Machine-learning estimates, not calculations

{"compound": "alpha-calcium fluoride", "system": "scandium incorporated on the calcium sublattice paired with magnesium incorporated on the calcium sublattice", "method": "ML-HSE", "remark": "shallow levels aren't counted", "E(2+/+) - E_VBM [eV]": 0.56}
{"compound": "wurtzite GaN", "space_group": "P63mc", "system": "Si on N's site next to interstitial Na", "method": "estimated HSE", "binding energy for neutral defects (energy cost of separating the pair) [eV]": 2.49}
{"compound": "2H-tungsten diselenide", "system": "copper interstitial paired with rhenium incorporated on the tungsten sublattice", "method": "ML-estimated HSE", "remark": "shallow levels aren't counted", "E(+/0) - E_VBM [eV]": 0.85}
{"compound": "c-boron nitride", "system": "beryllium interstitial paired with tantalum incorporated on the boron sublattice", "method": "surrogate HSE", "remark": "shallow levels aren't counted", "E(+/0) - E_VBM [eV]": 4.42}